Crystal, Space group, Method, Result
La₂Zr₄RhAu, Amm2, ML-DFT-r2SCAN, interband ε2 (1.5 eV) 31.6
Ca₃Al₆Cu₄Ni₈Pt₆, C2/m, ML-DFT-r2SCAN, elastic constant (C12) 107 GPa
In₄SbTe₂S, P2/m, ML-r²SCAN+rVV10, interband ε2 (1 eV) 12.8
gallium vanadate (GaVO₄), P3̄m1, ML-DFT-r2SCAN, strongest infrared line's intensity 2743 km/mol